Machine-learning estimates, not calculations

We ran surrogate HSE06 on Ga in place of one Al atom paired with a Fe atom at an interstitial site in theta-Al2O3 (C2/m) and found that its energy lowering upon pairing, Ga_Al(0) + Fe_i(+2) → Ga_Al–Fe_i(+2) is 0.02 eV.
When an interstitial Mn atom directly beside an interstitial Cu atom in zinc-blende ZnS is calculated with ML-estimated HSE06, the defect-pair binding energy for Cu_i(+1) + Mn_i(0) → Cu_i–Mn_i(+1) is 0.53 eV.
When N on O's site next to Na on Al's site in rhombohedral perovskite LaAlO3 is calculated with ML-predicted HSE06, the neutral-state association energy is 1.58 eV.
We ran ML-predicted HSE06 on one Ti atom in place of a host B atom with the Ca_B substitutional defect as its nearest neighbour in h-BN and found that its binding energy (positive if they attract) (Ca_B(-1) + Ti_B(+1) → Ca_B–Ti_B(0)) is 1.75 eV.
We ran surrogate HSE06 on the Ge_Mg-Mn_Mg pair in rock-salt MgO and found that its binding energy (Fermi level at the conduction band's bottom) is 0.28 eV.
When substitutional Sn on the Zn sublattice beside Nb in place of one In atom in InGaZnO4 (P2/m) (an ordered alloy) is calculated with estimated HSE06, the pair binding energy for a Fermi level at the valence band's top is -0.96 eV.
We ran ML-predicted HSE06 on a Ta_Zn substitution beside Ga at a Zn site in zinc-blende ZnSe and found that its complex binding energy for total charge +2 is -0.21 eV.
We ran ML-predicted HSE06 on a complex of an As_O substitution and an extra, interstitial lithium atom in beta-Ga2O3 and found that its binding energy of the 0 complex is 0.62 eV.